Crystal & Symmetry & System & Method & Formation energy of a close antisite pair [eV] \\
\hline
monoclinic BaRh$_2$BiSb & #11 & Sb–Ba exchange defect, charge: 0 & ML-r²SCAN & 2.70 \\
tetragonal Ti$_2$Bi & #121 & Ti–Bi exchange defect, charge: 0 & ML-r²SCAN & 2.10 \\
orthorhombic Mn$_2$Pd$_3$Pt & #65 & Pd–Pt exchange defect, charge: 0 & ML-r²SCAN & 0.05 \\
BaMo3S6 & Amm2 & Ba and Mo on each other's sites, charge: 0 & ML-r²SCAN+rVV10 & 6.57 \\